Output of a DFT surrogate for known or invented materials (not calculations).

InGa2AlO6 (space group P21/c) | ML-r2SCAN+rVV10 | conduction-band effective mass 0.29 m₀
amorphous Se71Te17As12 | ML-r2SCAN with HSE06's shift (remark: a learned potential made the glass; this method failed a lab check) | predicted Tauc band gap 1.09 eV
Hf4H8N10O6 (space group P-1) | ML-r2SCAN+rVV10 | hole mass 4.5 m₀
Fe(110) on Sr-ended SrHfO3(101) (orthorhombic perovskite structure) | ML-r2SCAN+rVV10 with HSE06 band edges | electron barrier height 1.97 eV
bilayer TcS3F | ML-r2SCAN+rVV10 (remark: this method failed a lab check) | energy per unit area required to separate the layers 0.285 J m⁻²
amorphous Co44P40Si13Sc3 | ML-r2SCAN (remark: a learned potential made the glass; the modulus is about 15% above a fully relaxed glass's) | tensile modulus 157 GPa
Sr2InZnF8 (space group P-1) | ML-HSE06 | high-frequency dielectric constant ε∞ 2.34
CsOZrN (space group Ima2) | ML-r2SCAN | conduction-band effective mass 0.73 m₀
Nd3Sc3Se2S2N2 (space group Amm2) | ML-r2SCAN (remark: 4f levels left out) | predicted electronic band gap 0.00 eV
CaAs2Sb2O7 (space group R32) | ML-HSE06 | predicted electronic band gap 4.11 eV
amorphous In69Zr17B14 oxide | ML-r2SCAN+rVV10 (remark: a learned potential made the glass) | tensile modulus 106 GPa
niobium metal (Nb) (space group P6_3/mmc), Pd at infinite dilution | ML-r2SCAN | heat of solution ΔH_sol from the pure element -0.67 eV
BaNdGaO4 (space group P2_12_12_1), iron-on-gallium substitution (Fe_{Ga}) | ML-HSE06 (remark: further charges may be stable; 4f levels left out) | (+1/0) donor level above the valence band 1.13 eV
NbWZnGa5(110) slab (space group P4/mbm) | ML-RPBE | ΔE_H (RPBE) -0.39 eV
Ni4B3 deposited on silicon(110), with Se segregated at the interface | ML-r2SCAN | interfacial energy 0.68 J m⁻²
IrPd2Al9 (space group P4/mmm) | ML-r2SCAN | predicted electronic band gap 0.00 eV
body-centered cubic tantalum metal, P at infinite dilution | ML-r2SCAN | heat of solution ΔH_sol from the pure element -0.73 eV
EuMnOSe (space group Cmc2_1), chlorine-on-oxygen substitution (Cl_{O}) | ML-HSE06 (remark: further charges may be stable) | (+1/0) donor level above the valence band 1.31 eV
amorphous Si0.66Ti0.25Zr0.09O1.17N0.55 | ML-r2SCAN+rVV10 (remark: a learned potential made the glass) | mass per unit volume 3.17 g/cm^3
HfRhIr2 (space group I4/mmm) | ML-r2SCAN | predicted electronic band gap 0.00 eV
Pd6SnLa(10-12) slab (space group P-6m2) | ML-RPBE | ΔE_H (RPBE) -0.45 eV
Nb5VO15(100) slab (space group P-1) | ML-r2SCAN | ionization potential 7.46 eV
a-SiO2/(Pm,Mo)Ox/a-HfO2 (Pm:Mo = 75:25 in the interlayer) | ML-r2SCAN (remark: a learned potential made the glass; this method failed a lab check; the HfO2 is largely crystalline) | ΔVth -0.423 V
largely disordered WY on a hafnium oxide substrate | ML-r2SCAN (remark: a learned potential made the glass; this method failed a lab check) | effective work function of the metal on the dielectric 3.38 eV
copper indium sulfide (110)/zirconium oxysulfide (110) | ML-r2SCAN+rVV10 (remark: this method failed a lab check) | work per unit area to separate the interface into two free surfaces 1.12 J m⁻²
largely disordered NiTi on amorphous ZrO2 | ML-r2SCAN (remark: a learned potential made the glass) | work per unit area to separate the interface without relaxation 4.38 J m⁻²
ditungsten nitride (W2N) (space group P-3m1), (01-11)-oriented surface | ML-r2SCAN | work function φ 4.64 eV
NaYCl4 (space group P2), at 300 K | ML-r2SCAN | phonon thermal conductivity of the isotopically pure crystal 0.71 W m⁻¹ K⁻¹
Co(0001) on ScPO4(100) (zircon structure) | ML-r2SCAN+rVV10 with HSE06 band edges | electron barrier height 2.21 eV
La2PtSi (space group P2_1/m) | ML-r2SCAN | formation energy -1.01 eV per atom
amorphous Te45Sb40Mg15 | ML-r2SCAN+rVV10 (remark: a learned potential made the glass) | tensile modulus 26.4 GPa
LuIr2(110)/chromium(100) | ML-r2SCAN+rVV10 (remark: this method failed a lab check) | work per unit area to separate the interface into two free surfaces 4.16 J m⁻²